# Surrogate-model predictions for materials that may not exist (not simulated directly)

We ran ML-r2SCAN with HSE06 band edges on N on Se's site in Mg5SeS4 [I4/mmm] (in the growth that favours it most) (remark: further charges may be stable) and found that its ΔHf (EF = E_VBM + Eg/2) is 0.9 eV.

When the (111) surface plane of monoclinic Pd₇Rh₁₆Ge [Cm, monoclinic] is calculated with ML-DFT (r2SCAN), the surface energy is 2.2 J m-2.